Estimated by a model fitted to DFT

Compound	Method	Remark	Ideal work of separation [J m-2]
Cu$_{15}$Si$_4$(110) [I$\bar{4}$3d]/HgCdTe$_2$(100) [P$\bar{4}$m2] [zincblende (110)]	estimated r²SCAN+rVV10	this method failed a lab check: work of separation	1.46
ZrGe$_2$(010) [Cmcm]/NbGa$_3$(112) [I4/mmm]	estimated r²SCAN+rVV10	-	3.15
ZrW$_2$(100) [Fd$\bar{3}$m]/SnO(001) [P4/nmm]	estimated r²SCAN+rVV10	this method failed a lab check: work of separation	1.71
NbSi$_2$(0001) [P6$_2$22]/VRh$_3$(111) [Pm$\bar{3}$m]	estimated r²SCAN+rVV10	-	5.04